Estimated by a model fitted to DFT

Formula; Functional; Remark; Work of separation W_sep [J m⁻²]
cubic nickel disilicide (111) covered by orthorhombic Zr3AlN(001); estimated r²SCAN+rVV10; -; 2.87
cubic cadmium telluride (100) covered by cubic niobium nitride (100); estimated r²SCAN+rVV10; this method failed a lab check: work of separation; 0.63
Hf(0001) on S-ended Ti2SC(0001) (211 MAX structure); estimated r²SCAN+rVV10; this method has passed no lab check, and failed one on pairs that react; 3.46
Im-3m V(110) on P4/mbm Mo3B2(201); estimated r²SCAN+rVV10; -; 5.89
orthorhombic BaB2Se6(001) covered by cubic silicon(110); estimated r²SCAN+rVV10; -; 0.96
nickel(111) coating on ditungsten carbide (101) (ζ-Fe2N structure); estimated r²SCAN+rVV10; this method has passed no lab check, and failed one on pairs that react; 4.28
cubic aluminum(100) covered by tetragonal titanium aluminide (001); estimated r²SCAN+rVV10; -; 4.78
cubic gold(110) covered by tetragonal La2BiO2(103); estimated r²SCAN+rVV10; -; 1.52
tetragonal indium(001) covered by orthorhombic Pt2Ge3(001); estimated r²SCAN+rVV10; -; 1.6
hexagonal vanadium diboride (10-12) covered by hexagonal cadmium(0001); estimated r²SCAN+rVV10; -; 2.07
cubic ZrRh3(111) covered by hexagonal Zr2InN(0001); estimated r²SCAN+rVV10; -; 4.9
orthorhombic Y4C5(010) covered by hexagonal hafnium(10-10); estimated r²SCAN+rVV10; -; 3.68
Pm-3m TiTc(100) on P63/mcm Sc5Ge3(10-10); estimated r²SCAN+rVV10; -; 4.12
cubic YMg(110) covered by orthorhombic nickel monoboride (111); estimated r²SCAN+rVV10; -; 2.98
lead(111) coating on potassium chloride (001) (rock salt structure); estimated r²SCAN+rVV10; this method failed a lab check: a work of adhesion's change between two substrates; 0.23
orthorhombic lanthanum gallate (110) covered by cubic palladium(111); estimated r²SCAN+rVV10; this method failed a lab check: work of separation; 1.23
C2/m CuAl(001) on Pm-3m SrTl(111); estimated r²SCAN+rVV10; -; 1.94
cubic cesium hydride (110) covered by tetragonal Ta2Ni(211); estimated r²SCAN+rVV10; this method failed a lab check: work of separation; 1.24
tetragonal digallium pentatelluride (100) covered by cubic palladium(100); estimated r²SCAN+rVV10; this method failed a lab check: work of separation; 2.49
cubic ceria(110) covered by cubic cesium lead chloride (100); estimated r²SCAN+rVV10; -; 0.81
P63/mmc Be(10-10) on Pm-3m Fe4N(110); estimated r²SCAN+rVV10; -; 4.1
cubic YNi2(110) covered by tetragonal trinickel phosphide (110); estimated r²SCAN+rVV10; -; 3.5
I4/mmm Hf3Te2(001) on P4/mmm Ba2Nb5O9(001); estimated r²SCAN+rVV10; -; 0.79
cubic MgAg(100) covered by cubic NiMnSb(100); estimated r²SCAN+rVV10; -; 2.37
I41/a SrZnF4(001) on Cmc21 Ca3Ti2O7(100); estimated r²SCAN+rVV10; -; 1.37
orthorhombic ScAlN2(010) [wurtzite (10-10)] covered by orthorhombic V6Si5(110); estimated r²SCAN+rVV10; this method failed a lab check: work of separation; 2.36
tetragonal NbIr(101) covered by orthorhombic FeAl3Si2(110); estimated r²SCAN+rVV10; -; 3.93
orthorhombic Cr3C(001) covered by orthorhombic titanium monosilicide (001); estimated r²SCAN+rVV10; -; 4.51
cubic iridium(111) covered by orthorhombic CaTi2O4(021); estimated r²SCAN+rVV10; -; 3.92
cubic scandium antimonide (100) covered by hexagonal osmium(10-11); estimated r²SCAN+rVV10; -; 2.9
monoclinic Ba2Bi2O5(100) covered by cubic iridium(110); estimated r²SCAN+rVV10; this method failed a lab check: work of separation; 1.76
P6/mmm LaCu2(10-10) on P63/mcm Ti5Si3(0001); estimated r²SCAN+rVV10; -; 3.32